Compound & Space group & Case & Functional & Remark & Result \\
\hline
Ir (110) contact to monolayer Bi$_{2}$Se$_{3}$ & - & - & ML-r²SCAN+rVV10 & - & unrelaxed work of adhesion 3.36 J/m^2 \\
C$_{7}$H$_{6}$BrN$_{5}$ & P-1, triclinic & - & ML-DD-RSH-CAM with spin-orbit coupling & - & estimated electronic band gap 5.63 eV \\
TeO$_{3}$ (0001) with a LaMg$_{3}$ (111) overlayer & - & - & ML-r²SCAN+rVV10 with HSE06 band edges & this method failed a lab check & n-type barrier height -0.35 eV \\
Sc5Pb3 on AlGaN2(000-1) & - & - & ML-r2SCAN & - & energy per unit interface area -0.18 J/m^2 \\
KCuO$_{2}$ (010) on a Ge (110) substrate, coincidence cell 2 & - & - & ML-r²SCAN+rVV10 with HSE06 band edges & - & valence band offset of KCuO$_{2}$ with respect to Ge -1.22 eV \\
YZrVSn$_{5}$Os$_{2}$ & P4/mmm, tetragonal & - & ML-r2SCAN & - & rigidity modulus 63 GPa \\
Bi & R-3m, rhombohedral & dilute solid solution of strontium & ML-r²SCAN+rVV10 & - & impurity solution energy relative to its pure element -1.23 eV \\
GeS$_{2}$ & I-42d, tetragonal & P-on-S substitution & ML-HSE06 & further charges may be stable & (-/0) thermodynamic transition level above the valence band edge 1.90 eV \\
Nb$_{2}$RuAg$_{3}$ & Cmmm, orthorhombic & (131) face & ML-RPBE & - & hydrogen adsorption energy calculated with the RPBE functional -0.58 eV \\
ZnSe & F-43m, cubic & Se vacancy & ML-r²SCAN with HSE06 band edges & further charges may be stable & (-/0) thermodynamic transition level above the valence band edge 2.25 eV \\
LaPuH$_{4}$ & P4/mmm, tetragonal & - & ML-r2SCAN & - & B$_{0}$ 71 GPa \\
Ru (10-10) contact to monolayer arsenene & - & - & ML-r²SCAN+rVV10 & - & unrelaxed work of adhesion 3.56 J/m^2 \\
SrZrO$_{3}$/LaGaO$_{3}$ heterostructure, coherently strained to (001)-oriented Ba$_{0.5}$Pb$_{0.5}$TiO$_{3}$ & - & - & an ML model of a dielectric-dependent hybrid+SOC & this method failed a lab check & conduction band offset of LaGaO$_{3}$ with respect to SrZrO$_{3}$ 0.10 eV \\
RbBaBiF$_{6}$ & P3, trigonal & - & ML-r²SCAN+U & - & rigidity modulus 23.8 GPa \\
BaZr$_{5}$Sn$_{2}$ & R-3, rhombohedral & - & ML-r2SCAN & - & resistivity ρ at 300 K 134 μΩ cm \\
Cd0.8125Mg0.1875S0.8125Te0.1875/In0.75Ga0.25As on InP(001) & - & - & ML-HSE06+SOC & this method failed a lab check & valence band offset of Cd$_{0.8125}$Mg$_{0.1875}$S$_{0.8125}$Te$_{0.1875}$ with respect to In$_{0.75}$Ga$_{0.25}$As -0.96 eV \\
In0.0625Al0.4375Ga0.5As0.6875Sb0.3125/InP0.5Sb0.5 on GaSb(001) & - & - & ML-HSE06+SOC & this method failed a lab check & valence band offset of In$_{0.0625}$Al$_{0.4375}$Ga$_{0.5}$As$_{0.6875}$Sb$_{0.3125}$ with respect to InP$_{0.5}$Sb$_{0.5}$ -0.02 eV \\
TaNi$_{5}$TeSe & Cmmm, orthorhombic & - & ML-r²SCAN+rVV10 & - & formation energy per atom -0.29 eV per atom \\
V (110) on an Y$_{2}$Si$_{2}$O$_{7}$ (110) (thortveitite structure) substrate & - & - & ML-r²SCAN+rVV10 with HSE06 band edges & - & n-type barrier height 1.69 eV \\
YGa2Bi & P4/mmm & - & ML-r2SCAN & - & estimated electronic band gap 0.00 eV \\
Pd (111) on a NaF (001) (rock salt structure) substrate & - & - & ML-r²SCAN+rVV10 with HSE06 band edges & - & n-type barrier height 4.70 eV \\
Ga$_{26}$Ge$_{29}$Sb$_{10}$Se$_{23}$Te$_{12}$ glass & - & - & an ML model of a learned potential & - & mass density ρ$_{m}$ 5.01 g cm⁻³ \\
Ba5Te2SeS2 & P21/c & - & ML-r²SCAN+rVV10 & - & B$_{0}$ 37.7 GPa \\
Cs$_{3}$Bi$_{2}$Cl$_{9}$ & P6$_{3}$/mmc, hexagonal & - & ML-r²SCAN+U+rVV10 and HSE06 & - & electronic dielectric constant 3.22 \\
RaNbVO$_{6}$ & Pmc2$_{1}$, orthorhombic & (110) face & ML-r²SCAN+rVV10 & - & surface energy per unit area 0.88 J/m^2 \\
Ge$_{27}$Sb$_{24}$Te$_{49}$ glass & - & - & ML-r²SCAN+rVV10 & a learned potential made the glass & E 25.4 GPa \\
YMgAlS$_{4}$ & Imma, orthorhombic & Mg on the Y site & ML-r²SCAN with HSE06 band edges & further charges may be stable & (0/+) thermodynamic transition level above the valence band edge 0.34 eV \\
crystalline MoHf electrode on HfO$_{2}$ & - & - & ML-r2SCAN & a learned potential made the glass & unrelaxed W$_{sep}$ 3.65 J/m^2 \\
2L-Cu$_{3}$S$_{2}$O$_{6}$Br$_{2}$ & - & - & ML-r²SCAN+rVV10 & this method failed a lab check & work of adhesion 0.246 J/m^2 \\
BaS$_{3}$ (100)/Al$_{2}$Ge$_{2}$O$_{7}$ (100) interface & - & - & ML-r²SCAN+rVV10 & this method failed a lab check & interfacial work of separation 0.83 J/m^2 \\
I4/mmm MoSi2(101) on R-3m Bi2Te3(0001) & - & - & ML-r²SCAN+rVV10 & this method failed a lab check & interfacial work of separation 0.73 J/m^2 \\
Li$_{6}$V$_{2}$Bi$_{2}$S$_{11}$ & Cmm2, orthorhombic & temperature: 300 & ML-r2SCAN & - & direction-averaged phonon thermal conductivity of the isotopically pure crystal at 300 K from the Boltzmann transport equation with r2SCAN 0.86 W/m-K \\